thallium aluminum molybdate [P-3m1] was studied in ML-r2SCAN with spin–orbit coupling, where its valence spin splitting equals 0.00 meV.

Within ML-r2SCAN with spin–orbit coupling, SrPdF6 [R-3] is found to have a valence spin splitting of 0.00 meV.

Rb2ZnAs2O7 [P-1] was studied in ML-r2SCAN with spin–orbit coupling, where its valence spin splitting equals 0.00 meV.

K2YTe3O9 [P-1] was studied in ML-r2SCAN with spin–orbit coupling, where its valence spin splitting equals 0.00 meV.

YCuS2 [R-3m] was studied in ML-r2SCAN with spin–orbit coupling, where its valence spin splitting equals 0.00 meV.

Ba7CaLa2Lu2Se2S12 [R-3c] was studied in ML-r2SCAN with spin–orbit coupling, where its valence spin splitting equals 0.00 meV.

CsHBrF [Cm] was studied in ML-r2SCAN with spin–orbit coupling, where its valence spin splitting equals 0.91 meV.

C28Ga16N4O2S2 [P-1] was studied in ML-r2SCAN with spin–orbit coupling, where its valence spin splitting equals 0.00 meV.

LaBS3 [P21/c] was studied in ML-r2SCAN with spin–orbit coupling, where its valence spin splitting equals 0.00 meV.

Within ML-r2SCAN with spin–orbit coupling, Cs2Ge(IO3)6 [R-3] is found to have a valence spin splitting of 0.00 meV.

Cs2RbBi [P63/mmc] was studied in ML-r2SCAN with spin–orbit coupling, where its valence spin splitting equals 0.00 meV.

Within ML-r2SCAN with spin–orbit coupling, Al2Se5 [C2/m] is found to have a valence spin splitting of 0.00 meV.

Within ML-r2SCAN with spin–orbit coupling, CaGa2C2 [Pmm2] is found to have a valence spin splitting of 0.06 meV.

Li4AgI5 [Pna21] was studied in ML-r2SCAN with spin–orbit coupling, where its valence spin splitting equals 0.08 meV.

KIn(BF4)2 [P-3] was studied in ML-r2SCAN with spin–orbit coupling, where its valence spin splitting equals 0.00 meV.

Within ML-r2SCAN with spin–orbit coupling, Na3BeAlH8 [Cm] is found to have a valence spin splitting of 0.01 meV.